Values estimated by a neural network for real and hypothetical materials (not simulated directly):

Calculations on the Ba-Fe-Ga compound Ba3Fe4Ga4 (R3) with ML-DFT-r2SCAN yield a sunlight absorbed by an opaque piece of 48.2 %.

Calculations on Mg2In2S5 (R-3m) with ML-r2SCAN+rVV10 yield an estimated least direct gap of 1.55 eV.

Calculations on Hf2TiInN (hafnium titanium indium nitride) (P4/mmm) with ML-DFT-r2SCAN yield an absorption of a small sphere in water (700 to 1350 nm) of 5.50 μm²/μm³.

With ML-r2SCAN+rVV10 shifted to the HSE06 gap, we obtain for KInSe2 (potassium indium selenide) (P63/mmc) an onset of direct absorption at 10 per μm of 2.92 eV.